Estimated by a model fitted to DFT

Pnma SrRuO3(010) on P63mc MoN(10-10) / ML-estimated r2SCAN+rVV10 / work of separation: 3.62 J/m²
bcc Nb (110)/tetragonal TiSb$_2$ (101) stack / ML-estimated r2SCAN+rVV10 / work of separation: 3.3 J/m²
rhombohedral MgAl$_2$Se$_4$ (0001)/orthorhombic antiperovskite Sr$_3$SiO (100) stack / ML-estimated r2SCAN+rVV10 / work of separation: 0.46 J/m²
C2/m CuAl(11-2) on P63/mmc Tm(10-11) / ML-estimated r2SCAN+rVV10 / work of separation: 3 J/m²